Properties predicted by machine learning for possibly hypothetical materials (not simulated directly)

Calculations on orthorhombic RbAgPuBr6 [I222, no. 23] with ML-r2SCAN+U yield an electron mass parallel to the c-axis of 20.7 mₑ.
With ML-r2SCAN+rVV10, we obtain for hexagonal RbScTe2 [P63/mmc, no. 194] an electron mass parallel to the c-axis of 1.05 mₑ.
With ML-r2SCAN+rVV10, we obtain for monoclinic SrPb2I6 [C2/m, no. 12] an electron mass parallel to the c-axis of 1.20 mₑ.
Calculations on tetragonal ordered SrTe0.5S0.5 [P4/n, no. 85] with ML-r2SCAN+rVV10 yield an electron mass parallel to the c-axis of 0.44 mₑ.
With ML-r2SCAN, we obtain for monoclinic TeO2(SeO3) [Cc, no. 9] an electron mass parallel to the c-axis of 0.74 mₑ.
With ML-r2SCAN+rVV10, we obtain for trigonal RbBiMgCl6 [P-31c, no. 163] an electron mass parallel to the c-axis of 6.6 mₑ.
Calculations on tetragonal AgMn2InS4 [I-42m, no. 121] with ML-r2SCAN+rVV10 yield an electron mass parallel to the c-axis of 0.36 mₑ.
Calculations on orthorhombic dipotassium tritelluride (K2Te3) [Pnma, no. 62] with ML-r2SCAN+rVV10 yield an electron mass parallel to the c-axis of 0.60 mₑ.